Values estimated by a neural network for materials that may not exist (not first-principles results)

When the LaSe3 bilayer is calculated with ML-r2SCAN+rVV10 (remark: this method failed a lab check), the work of separation is 0.343 J/m².

When TbCrMo5S8 in P1, #1 is calculated with ML-r²SCAN, the bulk modulus is 83 GPa.

We ran ML-r2SCAN+rVV10 with HSE06 band edges on a film of layered LiNbO2(0001) on trigonal SrMg2As2(0001) and found that its valence offset (film less substrate) is 0.22 eV.

We ran ML-r2SCAN+U+rVV10 on Al2VF8 in C2/c and found that its formation energy is -3.57 eV per atom.

We ran ML-r2SCAN+rVV10 on Rb4At2PdCl14 in P21/c, #14 and found that its predicted band gap is 1.59 eV.

When a Na_i center in NaSbS3 in Pnma, #62 is calculated with ML-r2SCAN with HSE06 band edges (remark: further charges may be stable), the transition level above valence band (+1/0) is 1.70 eV.

We ran ML-r2SCAN with HSE06's shift on glassy Si-Al-Hf-O-N (cation ratio Si:Al:Hf = 55:38:7, N/(N+O) = 0.5) (remark: a learned potential made the glass; this method failed a lab check) and found that its predicted Tauc gap is 4.49 eV.

We ran ML-r²SCAN on La2Au3FeSi4 in P-4m2 and found that its bulk modulus is 113 GPa.

When SrMgCu4 in F-43m is calculated with ML-r²SCAN, the shear modulus is 26.4 GPa.

When W deposited on AlP(001) is calculated with ML-r²SCAN, the interface energy is 1.98 J/m².

We ran ML-r²SCAN on amorphous Ir70B30 (remark: a learned potential made the glass; the modulus is about 15% above a fully relaxed glass's) and found that its Young's modulus is 175 GPa.

When Dy3Al5O12 in Ia-3d is calculated with ML-r²SCAN (remark: without LO-TO splitting), the highest zone-center phonon is 864 cm⁻¹.

We ran ML-PBEsol on TaBeMo in P63/mmc, #194 and found that its phonon-limited resistivity at 300 K is 16.4 μΩ cm.

We ran an ML model of a dielectric-dependent hybrid + spin-orbit coupling on the β-(AlxIn1−x)2O3 (x = 0.75)–β-AlGaO3 heterointerface on β-Al0.75Ga1.25O3(010) (remark: this method failed a lab check) and found that its electron barrier from the first layer into the second is 0.38 eV.

We ran ML-HSE06 on Ba2LaScCl3F7 in P-3m1, #164 and found that its predicted band gap is 6.74 eV.

When Cu3Au(111) in contact with Ta-terminated ε-Fe2N-type Ta2N(0001) is calculated with ML-r2SCAN+rVV10 (remark: this method failed a lab check), the work of separation is 4.28 J/m².

When BaAlF5 in Pna21, #33 is calculated with ML-HSE06, the electronic permittivity is 2.15.

We ran ML-r2SCAN+U+rVV10 on a (001) slab of BaCuF4 in I4/mcm, #140 and found that its ionization energy is 7.47 eV.

When Hf vacancy (v_Hf) diffusion in EuHfO3Cl in C2/m, #12 (ion charge: 2, path: the easiest) is calculated with ML-r2SCAN on a learned potential's paths, the migration barrier is 2.41 eV.

When Na2SbPO6 in P21 is calculated with ML-r2SCAN+rVV10, the formation energy is -2.13 eV per atom.

We ran ML-HSE06 on glassy Ge–Si–Te–Se (13 at.% Ge, 7 at.% Si, 70 at.% Te and 10 at.% Se) (remark: a learned potential made the glass) and found that its predicted gap without tail states is 1.41 eV.

We ran ML-HSE06 on the (011) surface of CdSm2IrO6 in P21/c (from the bulk band edges) (remark: 4f levels left out) and found that its ionization energy is 4.51 eV.

We ran ML-HSE06 + spin-orbit coupling on In0.625Ga0.375As0.9375P0.0625/In0.25Ga0.75As0.875Sb0.125 on InAs(001) (remark: this method failed a lab check) and found that its hole barrier from the first layer into the second is -0.22 eV.

We ran ML-r²SCAN on Lu2BaO4 in C2/m and found that its predicted band gap is 3.44 eV.

We ran an ML model of the study of adsorption in HSE06 (starting from r2SCAN's structures) on the (111) surface of NiIn2Pd13 in I4/mmm and found that its adsorption energy of CO by HSE06 is -1.92 eV.

We ran ML-r2SCAN+rVV10 with HSE06 band edges on a film of monoclinic Gd3BiO3(100) on cubic BaSnO3(100) (remark: 4f levels left out) and found that its valence offset (film less substrate) is 3.98 eV.

When BaMgH3F in Cmcm is calculated with ML-r²SCAN (remark: without LO-TO splitting), the highest zone-center phonon is 1252 cm⁻¹.

We ran ML-r2SCAN+rVV10 on RuAl(110) in contact with SrO-terminated cubic perovskite-type SrTiO3(001) (remark: this method failed a lab check) and found that its work of separation is 0.95 J/m².

When glassy YZrTiOx (Y:Zr:Ti = 53:38:9) is calculated with ML-r²SCAN (remark: a learned potential made the glass), the static dielectric constant is 21.2.

When Mg3Co2P15O45 in P1, #1 is calculated with ML-HSE06 (remark: without LO-TO splitting), the highest zone-center phonon is 1345 cm⁻¹.

When V2CoB3 in Cmcm is calculated with ML-r²SCAN, the shear modulus is 224 GPa.

We ran ML-PBEsol on a (211) slab of HfSc18Al6N14 in P-42m, #111 and found that its surface energy is 1.69 J/m².